Estimated by a model fitted to DFT

film of Hf (0001) [P63/mmc] on Au (111) [Fm-3m] / surrogate r2SCAN+rVV10 / work of separation per unit area: 3.98 J/m²
film of Ta3AlC2 (0001) [P63/mmc] on MgSe (100) [Fm-3m] / surrogate r2SCAN+rVV10 (remark: this method failed a lab check: work of separation) / work of separation per unit area: 1.59 J/m²
film of Co (10-11) [P63/mmc] on MoO2 (10-1) [P21/c] / surrogate r2SCAN+rVV10 / work of separation per unit area: 2.15 J/m²
film of InP (111)A [F-43m] on CaMg2Sb2 (0001) [P-3m1] / surrogate r2SCAN+rVV10 / work of separation per unit area: 0.94 J/m²
film of LaMg2 (111) [Fd-3m] on Mo2GaC (0001) [P63/mmc] / surrogate r2SCAN+rVV10 / work of separation per unit area: 3.55 J/m²
Pm-3m LuMg(111) on P4/mmm FeNi(101) / surrogate r2SCAN+rVV10 / work of separation per unit area: 3.04 J/m²
film of NbB2 (0001) [P6/mmm] on ScB2 (0001) [P6/mmm] / surrogate r2SCAN+rVV10 / work of separation per unit area: 8.22 J/m²
Cmc21 MoP2(021) on P-6m2 MoP(0001) / surrogate r2SCAN+rVV10 / work of separation per unit area: 4.13 J/m²
film of LaB6 (111) [Pm-3m] on ZnFe2O4 (111) [Fd-3m] / surrogate r2SCAN+rVV10 (remark: this method failed a lab check: work of separation) / work of separation per unit area: 1.63 J/m²
film of BaSrTi2O6 (110) [I4mm] [perovskite (100)] on AgIn5Se8 (001) [P-42m] / surrogate r2SCAN+rVV10 / work of separation per unit area: 0.63 J/m²
film of NdMg2 (110) [Fd-3m] on ZnTe (110) [F-43m] / surrogate r2SCAN+rVV10 (remark: this method failed a lab check: work of separation) / work of separation per unit area: 1.47 J/m²
film of Ti5Si3 (10-10) [P63/mcm] on FeSn (10-10) [P6/mmm] / surrogate r2SCAN+rVV10 / work of separation per unit area: 2.92 J/m²
I4/mmm La2BiO2(101) on Cmcm YGe(010) / surrogate r2SCAN+rVV10 / work of separation per unit area: 1.63 J/m²
film of Co (0001) [P63/mmc] on Zr3Te (110) [I-4] / surrogate r2SCAN+rVV10 / work of separation per unit area: 4.16 J/m²
film of Tm (0001) [P63/mmc] on V2B3 (111) [Cmcm] / surrogate r2SCAN+rVV10 / work of separation per unit area: 3.89 J/m²
film of WC (11-20) [P-6m2] on Ba2OTe (001) [P4/nmm] / surrogate r2SCAN+rVV10 (remark: this method failed a lab check: work of separation) / work of separation per unit area: 1.43 J/m²
film of ScAl3 (111) [Pm-3m] on Ca3VN3 (010) [Cmcm] / surrogate r2SCAN+rVV10 (remark: this method failed a lab check: work of separation) / work of separation per unit area: 1.34 J/m²
film of Nd (0001) [P63/mmc] on Mg2Ge (110) [Fm-3m] / surrogate r2SCAN+rVV10 (remark: this method failed a lab check: work of separation) / work of separation per unit area: 1.63 J/m²
Pnma TiSi(210) on Fm-3m KCl(100) / surrogate r2SCAN+rVV10 (remark: this method failed a lab check: work of separation) / work of separation per unit area: 0.36 J/m²
I41/amd Sn(101) on Pbcn Rh2O3(001) / surrogate r2SCAN+rVV10 (remark: this method failed a lab check: work of separation) / work of separation per unit area: 2.33 J/m²
film of CaCN2 (01-12) [R-3m] on ZnGeP2 (100) [I-42d] / surrogate r2SCAN+rVV10 / work of separation per unit area: 0.58 J/m²
film of ZrGeTe4 (010) [Cmc21] on KCl (110) [Fm-3m] / surrogate r2SCAN+rVV10 / work of separation per unit area: 0.18 J/m²
film of BaAu2O4 (110) [I41/a] on Te2O5 (001) [P21] / surrogate r2SCAN+rVV10 / work of separation per unit area: 1.13 J/m²
film of TaN (100) [Fm-3m] on CsH (100) [Fm-3m] / surrogate r2SCAN+rVV10 (remark: this method failed a lab check: work of separation) / work of separation per unit area: 1.08 J/m²